Machine-learned estimates follow: all values approximate what the named method would give, and none is a calculation or measurement. Some random noise has been added.

The short answer is that the ML-HSE06 hybrid DFT pair dissociation energy (energy needed to split the neutral pair into isolated neutral defects) for a single Nb atom replacing W and an extra Au atom on the monolayer on neighbouring sites in 1L WS₂ is 1.5 eV.
For reference, the ML-r2SCAN meta-GGA dopant segregation energy (best interface site relative to the semiconductor interior, negative if the interface is preferred) for the Pd_i defect in the interfacial region of Cr/SiGe(110) (remark: an idealized interface) is -1.9 eV.
The ML-HSE06 hybrid DFT result for the Eb (energy cost of separating the pair) for neutral pair from neutral constituents of a B–W defect pair (B_Si–W_i) in zinc-blende Si0.5Ge0.5 (chemically ordered alloy) is about 0.8 eV.
In ML-HSE06 hybrid DFT, the binding energy (drop in energy from two distant neutral defects to one neutral pair) associated with a pair of adjacent defects in 1L MoTe₂ comprising vanadium at a site normally held by Te and Al on the Te sublattice is 1.09 eV.
The ML-HSE06 hybrid DFT functional places the binding energy (positive if they attract) (between neutral defects) for Ge on Si's site next to interstitial Ti in diamond cubic Si (Fd-3m) at about 0.6 eV.
In this work, the interfacial work of separation (both surfaces relaxed, impurity retained by the one that binds it more strongly) for Ta(110) on TiN(110) with an amount of N equivalent to 0.55 ML between them (remark: not checked against measurements) at the ML-r2SCAN meta-GGA level is 2.3 J m-2.
The ML-HSE06 hybrid DFT data give the pair binding energy (positive means attraction) for neutral defects for a defect pair of Y on the Sr site and the Li interstitial in tetragonal TiSrO3 as 0.8 eV.
The value we adopt for the ML-HSE06 hybrid DFT defect-pair binding energy (all species neutral, positive for attraction) of an added Mo atom on top of the layer and the W adatom on neighbouring sites in 1L MoSe₂ is about 1.8 eV.
If ML-r2SCAN meta-GGA is used for interstitial Nb at the interface of Si(001) with an overlayer of Zn (remark: an idealized interface), the resulting segregation energy per dopant atom is about -0.4 eV.
With exchange and correlation described by ML-r2SCAN meta-GGA, the work of separation after relaxation for the Be(0001)/B-terminated TaB₂(0001) interface after the addition of 5.2e14 atoms/cm² of Ti (remark: not checked against measurements) is 1.90 J m-2.
The pair binding energy for neutral defects (isolated defects minus complex) for a Sb substitutional on O adjacent to an interstitial H atom in bixbyite indium sesquioxide, according to ML-HSE06 hybrid DFT, is 0.4 eV.
Next is an overlayer of Al₃Sc(111) on C54-structured TiSi₂(111) with 4.5 atoms/nm² of B at the buried interface (remark: this method has passed no lab check, and failed one on pairs that react), where ML-r²SCAN+rVV10 puts the separation energy per unit area (after relaxation, impurity kept on the side that minimizes the energy) at 2.2 J m-2.
Q: What is the ML-HSE06 hybrid DFT pair binding energy (> 0 is attractive) for neutral defects for the (Hf_Zn + F_i) complex in cubic ZnSe? A: 3.7 eV.
With ML-HSE06 hybrid DFT, the binding energy (positive if they attract) (between neutral defects) for a pair made of a sulfur dopant on a germanium site and a gallium dopant on a germanium site (S_Ge–Ga_Ge) in zinc blende SiGe (alloy in an ordered configuration) is 1.5 eV.
For one Zn atom in an interstitial position in the interfacial region of TiGa₃/Si(001) (remark: an idealized interface), we find the ML-r2SCAN meta-GGA interface segregation energy (lowest-energy interface site minus semiconductor bulk site) to be -1.7 eV.
For the In(101)/ZrC(001) boundary decorated with 9.9e14 H atoms per square centimetre (remark: not checked against measurements), the interfacial work of separation (both surfaces relaxed, impurity retained by the one that binds it more strongly) expected from ML-r2SCAN meta-GGA is 0.3 J m-2.
For the Ta(110)/ZrN(001) boundary decorated with 8.6 atoms/nm² of Zr (remark: not checked against measurements), ML-r2SCAN meta-GGA gives the work of separation as about 2.5 J m-2.
